ML-r2SCAN+rVV10 gives Sr22SiSb7P21O10 [P42nm] a Poisson coefficient of 0.25.
ML-r2SCAN meta-GGA predicts that Sr3SiO5 [P4/ncc] has a Poisson coefficient of 0.25.
ML-r2SCAN meta-GGA gives ordered Sn0.5Ge0.5Te [R-3m] a Poisson coefficient of 0.20.
ML-r2SCAN meta-GGA predicts that OsPd2Zn3 [P4/mmm] has a Poisson coefficient of 0.34.
ML-r2SCAN+rVV10 predicts that Pb2SO4 [P2/c] has a Poisson coefficient of 0.33.
ML-r2SCAN+U gives La5Hg2O12 [P1] a Poisson coefficient of 0.34.
ML-r2SCAN meta-GGA predicts that LaAl4Zn12Ga2Mo2 [Amm2] has a Poisson coefficient of 0.25.
ML-r2SCAN meta-GGA predicts that Mg4Ni6Al23 [C2/m] has a Poisson coefficient of 0.27.